# ML estimates for possibly hypothetical materials (not first-principles results)

FeH<sub>4</sub>O<sub>4</sub>P<sub>2</sub> in P4<sub>1</sub>2<sub>1</sub>2, no. 92
functional: ML-HSE06
electronic permittivity: 2.63

InP<sub>0.0625</sub>Sb<sub>0.9375</sub>–AlAs<sub>0.125</sub>Sb<sub>0.875</sub> heterointerface, strained to In<sub>0.5625</sub>Ga<sub>0.4375</sub>Sb (110)
functional: ML-HSE06 with spin–orbit coupling
remark: this method failed a lab check
hole barrier from the first layer into the second: 0.46 eV

Cu<sub>2</sub>SiS<sub>3</sub>(010) with an Au(110) overlayer
functional: ML-r2SCAN+rVV10
remark: this method failed a lab check
work of separation: 1.19 J/m²

CuScO<sub>2</sub>(10-10)/InN(0001)A
functional: ML-r2SCAN+rVV10 with HSE06 band edges
valence offset (film less substrate): -0.04 eV

ordered Ba<sub>0.8</sub>Ca<sub>0.2</sub>S in R-3m, no. 166, S-on-Ca antisite
functional: ML-r2SCAN+rVV10 with HSE06 band edges
remark: further charges may be stable
transition level above valence band (0/-1): 1.82 eV

GaAs<sub>0.5</sub>Sb<sub>0.5</sub>–In<sub>0.8125</sub>Al<sub>0.1875</sub>As heterointerface, strained to InP (001)
functional: ML-HSE06 with spin–orbit coupling
remark: this method failed a lab check
hole barrier from the first layer into the second: 0.39 eV

(010) Sb<sub>14</sub>Sr<sub>3</sub> surface in P2<sub>1</sub>/c, no. 14, from the bulk band edges
functional: ML-r2SCAN
ionization potential: 4.34 eV

BCa<sub>3</sub>N<sub>3</sub> in P4/mmm, no. 123, Gd-for-Ca substitution, optimal growth conditions for forming the defect
functional: ML-r2SCAN with HSE06 band edges
remark: further charges may be stable
formation energy with Fermi level in mid gap: -0.52 eV